Learned estimates of DFT results for real and hypothetical materials (not simulated directly):

With ML-r²SCAN+rVV10, we obtain for Cs2NaGdCl6 (P-421m) an estimated VBM–CBM gap of 4.2 eV.
Calculations on CaPaSb2 (calcium protactinium antimonide) (R-3m) with ML-DFT (r2SCAN) yield an estimated VBM–CBM gap of 0.0 eV.
Calculations on the La-Ru-Ag compound La4Ru2Ag5 (P2/m) with ML-DFT (r2SCAN) yield an estimated VBM–CBM gap of 0.0 eV.
Calculations on YRhIrB2 (yttrium rhodium iridium boride) (I4/mmm) with ML-DFT (r2SCAN) yield an estimated VBM–CBM gap of 0.0 eV.
Calculations on RaCa5O6 (radium calcium oxide) (P41212) with ML-DFT (r2SCAN) yield an estimated VBM–CBM gap of 3.5 eV.
With ML-r²SCAN+rVV10, we obtain for MoCuCd6As16 (molybdenum copper cadmium arsenide) (I222) an estimated VBM–CBM gap of 0.0 eV.
With ML-DFT (r2SCAN), we obtain for TmPdSn (P-62m) (remark: 4f levels left out) an estimated VBM–CBM gap of 0.0 eV.
With ML-DFT (r2SCAN), we obtain for the Zr-Be-Nb-Pt compound Zr8Be17Nb6Pt3 (I41/amd) an estimated VBM–CBM gap of 0.0 eV.